Crystal	Symmetry	Case	Functional	Remark	Result
MnZn2Pt12S	P4/mmm	-	ML-r2SCAN	-	formation energy -0.34 eV atom⁻¹
CdIr2Te4	P63mc	-	ML-r2SCAN	-	ε_elec from r2SCAN 15.8
interface of In0.625Ga0.375As0.875Sb0.125 with InAsP (P fraction 0.875), coherently strained to (001)-oriented GaAs0.8125P0.1875	-	-	ML-HSE06 with spin–orbit coupling	this method failed a lab check	conduction band offset (second layer relative to the first layer) 0.24 eV
Zn2MoO5	C2/m	-	ML-HSE06	without LO-TO splitting	highest optical phonon frequency at Γ 990 cm^-1
I-42d AgAlSe2(101) on I-42m Sn3GeO8(101)	-	-	ML-r2SCAN+rVV10 with HSE06 band edges	-	valence band offset (film relative to the substrate) 2.49 eV
BiAlTeO6	P321	-	ML-r2SCAN	-	predicted band gap E_g 3.06 eV
(112)-oriented Ti6C3As2 surface	C2/m	-	ML-r2SCAN	-	work function Φ 3.98 eV
YbBr2	P-3m1	-	ML-HSE06+D3	-	formation energy -2.14 eV atom⁻¹
KPd2Te2	I4/mmm	-	ML-r2SCAN	-	shear modulus G 13.1 GPa
amorphous As20Sb17Si8Se33S22	-	-	ML-HSE06	a learned potential made the glass	predicted band gap E_g excluding band-tail states 2.30 eV
(11-3)-oriented C17H7BrMnNO4 surface	P1	from the bulk band edges	ML-HSE06	-	E_vac − E_VBM 6.34 eV
FeCo3Zn2	P4/mmm	(110) surface	ML-RPBE	-	E_surf 1.66 J/m2
Mn dissolved in Rh at 600 K	-	-	ML-r2SCAN	-	free energy of solute segregation to grain boundaries -0.13 eV
C12H19N3O3	P21	-	ML-r2SCAN+rVV10	-	formation energy -0.25 eV atom⁻¹
(001)-oriented MnGaSe3 surface	Pnma	-	ML-r2SCAN	-	work function Φ 5.46 eV
AgTaTeO6	P-31c	-	ML-r2SCAN	-	formation energy -1.63 eV atom⁻¹
amorphous Tm0.5Hf0.5O1.07N0.46 on Si	-	-	ML-r2SCAN with hybrid band edges	a learned potential made the glass; this method failed a lab check; 4f levels left out	CBO (insulator relative to the semiconductor) 1.24 eV
cubic LiBr(100)/tetragonal BaTiO3(110) stack	-	-	ML-r2SCAN+rVV10 with HSE06 band edges	-	valence band offset (film relative to the substrate) 0.61 eV
amorphous aluminum tantalum oxynitride (Al0.96Ta0.04O1.238N0.201)	-	-	ML-r2SCAN+rVV10	a learned potential made the glass	formation energy per atom (E_form) -2.93 eV atom⁻¹
Ta9Co9Ge7	C2/m	-	ML-r2SCAN	-	plasma frequency 1.54 eV
NbPt2 in contact with AlSb(001)	-	-	ML-r2SCAN	-	interface energy 0.18 J/m2
a-Fe0.63Ga0.14B0.13Ti0.1	-	-	ML-r2SCAN	a learned potential made the glass	formation energy per atom (E_form) -0.03 eV atom⁻¹
(310)-oriented Er4MoN4 surface	I4/m	-	ML-r2SCAN	-	ΔE_O* (r2SCAN) -2.82 eV
Ra2GaInO6	Fm-3m	-	ML-HSE06	-	predicted band gap E_g 0.00 eV